Rough figures, taken from calculations and perturbed at random.

Next is the junction between In0.25Al0.75N and GaN, strained to GaN (0001) (remark: this method failed a lab check: barrier for holes), where approximate HSE06 + spin-orbit coupling puts the hole barrier from In0.25Al0.75N into GaN at -0.10 eV.
For a system consisting of the (S_O–H_i) defect complex in beta-gallium oxide, the approximate HSE06 E_bind (energy released on pairing) for Fermi energy at the conduction band edge is about -0.21 eV.
With approximate HSE06 + spin-orbit coupling, the segregation energy relative to the bulk for As substituting for Si in plane 4 (site 1, 4 Si neighbors) at the a-Co0.50Si0.50/Si interface, sample 1 is -0.61 eV.
The approximate PBE0 number for the metastable (+1/+2) charge transition level above the VBM of the (Al_Zr–N_O) defect complex in HfZrO4 (HZO) (Pc, no. 7, ordered alloy structure) is 2.12 eV.
As for Ga for Si in plane 1 (site 1, with 1 Ti, 1 Ge and 3 Si as neighbours) at a contact of amorphous Ti0.50(Si,Ge)0.50 on Si0.5Ge0.5, sample 17, the segregation energy relative to the bulk with approximate r2SCAN (VASP, relaxed) comes out at about -0.79 eV.
The Schottky barrier to the conduction band obtained with approximate r2SCAN with HSE06 band edges for Nb3Rh on a diamond(111) substrate (remark: this method failed its lab check) is about 3.71 eV.
The approximate r2SCAN (VASP, relaxed) segregation energy relative to the bulk for B_i in the film of the a-Co0.50Si0.50/Si contact stack (site 1, coordination shell of 2 Co, sample #4) is 0.35 eV.
The approximate r2SCAN+rVV10 prediction for the separation work of orthorhombic Cr3C2(001) grown on tetragonal CdSnAs2(100) (remark: this method failed a lab check: work of separation) is 1.66 J/m^2.
